Estimates for ideal, clean interfaces

titanium trialuminide (112) [I4/mmm]/NdZn(110) [Pm-3m] was studied in ML-predicted r2SCAN+rVV10, where its work of separation equals 2.4 J/m².
pentatantalum trisilicide (110) [I4/mcm]/MgCu2(100) [Fd-3m] was studied in ML-predicted r2SCAN+rVV10, where its work of separation equals 3.7 J/m².
Within ML-predicted r2SCAN+rVV10, copper(110) [Fm-3m]/copper aluminum ditelluride (103) [I-42d] (remark: this method failed a lab check: work of separation) is found to have a work of separation of 1.7 J/m².
Within ML-predicted r2SCAN+rVV10, magnesium iodide (0001) [P-3m1]/Ba2OTe(001) [P4/nmm] is found to have a work of separation of 0.2 J/m².
Within ML-predicted r2SCAN+rVV10, MgAl2Se4(0001) [R-3m]/boron nitride (0001) [P63/mmc] is found to have a work of separation of 0.3 J/m².
Within ML-predicted r2SCAN+rVV10, Pnma SrNbO3(010) on Im-3m W(110) is found to have a work of separation of 2.9 J/m².
Within ML-predicted r2SCAN+rVV10, zirconium(0001) [P63/mmc]/RbAgO(101) [I4/mmm] (remark: this method failed a lab check: work of separation) is found to have a work of separation of 2.5 J/m².
bismuth(0001) on top of N-terminated antiperovskite-structured Ti3AlN(111) was studied in ML-predicted r2SCAN+rVV10 (remark: this method has passed no lab check, and failed one on pairs that react), where its work of separation equals 0.7 J/m².
Within ML-predicted r2SCAN+rVV10, niobium(110) on top of Al-terminated 211 MAX-structured Ti2AlN(0001) (remark: this method has passed no lab check, and failed one on pairs that react) is found to have a work of separation of 3.7 J/m².
ytterbium(100) [Fm-3m]/Cu6Sn5(001) [C2/c] was studied in ML-predicted r2SCAN+rVV10, where its work of separation equals 2.1 J/m².
Sr(111) on Li2O(111) (antifluorite structure) was studied in ML-predicted r2SCAN+rVV10 (remark: this method failed a lab check: a work of adhesion's change between two substrates), where its work of separation equals 0.3 J/m².
Within ML-predicted r2SCAN+rVV10, LaCuO3(10-14) [R-3c]/zirconium(0001) [P63/mmc] is found to have a work of separation of 6.9 J/m².
Within ML-predicted r2SCAN+rVV10, FeAl6(001) [Cmcm]/tungsten carbide (10-11) [P-6m2] is found to have a work of separation of 3.7 J/m².
Within ML-predicted r2SCAN+rVV10, molybdenum phosphide (10-11) [P-6m2]/aluminum fluoride (0001) [R-3c] (remark: this method failed a lab check: work of separation) is found to have a work of separation of 0.6 J/m².
Within ML-predicted r2SCAN+rVV10, DyNiSb(100) [F-43m]/zinc telluride (110) [F-43m] is found to have a work of separation of 1.1 J/m².
Fm-3m NdTe(100) on I23 Bi12GeO20(100) was studied in ML-predicted r2SCAN+rVV10 (remark: this method failed a lab check: work of separation), where its work of separation equals 1.5 J/m².